{"formula": "monoclinic Cs3GeS3", "sg": "No. 12", "xc": "ML-r²SCAN+rVV10", "predicted electronic band gap [eV]": 2.56}
{"formula": "orthorhombic ZnAlON(210) slab", "sg": "No. 33", "case": "from the bulk band edges", "xc": "ML-r2SCAN", "IP [eV]": 6.29}
{"formula": "PdTe on c-BN(001)", "xc": "ML-r2SCAN", "energy per unit interface area [J m-2]": 4.54}
{"formula": "orthorhombic HgGa2Se3", "sg": "No. 51", "xc": "ML-r2SCAN", "me* [m₀]": 0.210}
{"formula": "orthorhombic Cd3SiTe2S4", "sg": "No. 58", "case": "neutral Te vacancy (V_Te), Te-rich", "xc": "ML-r²SCAN+rVV10", "E_form [eV]": 1.13}
{"formula": "orthorhombic ThH2S", "sg": "No. 59", "xc": "ML-r²SCAN+rVV10", "heat of formation [eV atom⁻¹]": -1.31}
{"formula": "MgBr2(0001)/Zr3GeO8(101)", "xc": "ML-r²SCAN+rVV10", "remark": "this method failed a lab check", "ideal work of separation [J m-2]": 0.33}
{"formula": "tetragonal MnInGaS4", "sg": "No. 82", "xc": "ML-r2SCAN", "remark": "without LO-TO splitting", "maximum zone-center phonon frequency (no LO-TO splitting) [cm-1]": 350}
{"formula": "orthorhombic Cu2MgSiSe2S2", "sg": "No. 42", "case": "P at the Si position (P_Si)", "xc": "ML-r²SCAN with HSE06 band edges", "remark": "further charges may be stable", "charge-state transition level (0/−1) referenced to the VBM [eV]": 1.60}
{"formula": "Re3Sb on top of a-Al2O3", "xc": "ML-r2SCAN", "remark": "a learned potential made the glass; this method failed a lab check", "effective work function of the metal on the dielectric [eV]": 4.59}
{"formula": "orthorhombic La2Ir2Si", "sg": "No. 71", "xc": "ML-r2SCAN", "plasma frequency [eV]": 3.73}
{"formula": "Cu(111) on top of TiSi2(001) (C54 type)", "xc": "ML-r²SCAN+rVV10", "remark": "this method failed a lab check", "ideal work of separation [J m-2]": 3.19}
{"formula": "SrHf2As2O", "sg": "P4/mmm", "xc": "ML-r2SCAN", "bulk modulus [GPa]": 88}
{"formula": "PbCu2S2", "sg": "Pnma", "case": "(001) surface", "xc": "ML-r²SCAN+rVV10", "surface energy [J m-2]": 0.55}
{"formula": "RhPdCa", "sg": "F-43m", "xc": "ML-r²SCAN+rVV10", "bulk modulus [GPa]": 115}
{"formula": "K2Se(111)/AgAlS2(110) heterostructure", "xc": "ML-r²SCAN+rVV10 with HSE06 band edges", "valence band offset (K2Se relative to AgAlS2) [eV]": 1.84}
{"formula": "Cu(111) on top of O-terminated delafossite-structured PdCoO2(0001)", "xc": "ML-r²SCAN+rVV10", "remark": "this method failed a lab check", "ideal work of separation [J m-2]": 2.89}
{"formula": "RhTe contact on CdZnTe2(110)", "xc": "ML-r2SCAN", "energy per unit interface area [J m-2]": 0.48}
{"formula": "orthorhombic Sr3Ga3Si", "sg": "No. 44", "xc": "ML-r2SCAN", "plasma frequency [eV]": 2.63}
{"formula": "cubic Co2FeSb(311) slab", "sg": "No. 225", "xc": "ML-r2SCAN", "work function [eV]": 4.28}
{"formula": "Fe79Sr12Ta9 metallic glass (at.%)", "xc": "ML-r2SCAN", "remark": "a learned potential made the glass", "mass density [g/cc]": 7.39}
{"formula": "rhombohedral Th5Mg5Ru2Rh2(11-26) slab", "sg": "No. 146", "xc": "ML-r²SCAN+rVV10", "work function [eV]": 3.35}
{"formula": "trigonal Li3GdS3(0001) slab", "sg": "No. 162", "xc": "ML-r2SCAN", "IP [eV]": 4.88}
{"formula": "cubic C(100)/CdTe(111)B", "xc": "ML-r²SCAN+rVV10", "remark": "this method failed a lab check", "ideal work of separation [J m-2]": 1.45}
{"formula": "monolayer PtTe2/VSe2 interface", "xc": "ML-r²SCAN+rVV10 with HSE06 band edges", "remark": "this method failed a lab check", "electron Schottky barrier [eV]": 0.83}
{"formula": "BaZnO2(10-10) contacted by TaB2(10-12)", "xc": "ML-r²SCAN+rVV10 with HSE06 band edges", "remark": "this method failed a lab check", "electron Schottky barrier [eV]": 0.96}
{"formula": "tetragonal SrTa2Au2", "sg": "No. 139", "xc": "ML-r2SCAN", "resistivity ρ at 300 K [μΩ·cm]": 34.2}
{"formula": "tetragonal LiSrGa2InAs4", "sg": "No. 84", "xc": "ML-r²SCAN+rVV10", "predicted electronic band gap [eV]": 0.61}
{"formula": "amorphous Al–Hf–Y–O (24.9 at.% Al, 11.3 at.% Hf, 1.5 at.% Y and 62.3 at.% O)", "xc": "ML-r²SCAN with HSE06's shift", "remark": "a learned potential made the glass; this method failed a lab check", "predicted optical band gap (Tauc) [eV]": 5.86}
{"formula": "orthorhombic Na2ZnSe2(130) slab", "sg": "No. 72", "xc": "ML-r2SCAN", "surface energy [J m-2]": 0.32}
{"formula": "cubic SrHgBr3F3", "sg": "No. 221", "xc": "ML-r2SCAN", "bulk modulus [GPa]": 42.9}
{"formula": "triclinic C18H13Br3N2O", "sg": "No. 2", "case": "neutral Br vacancy (V_Br), Br-rich", "xc": "ML-r2SCAN", "E_form [eV]": 2.08}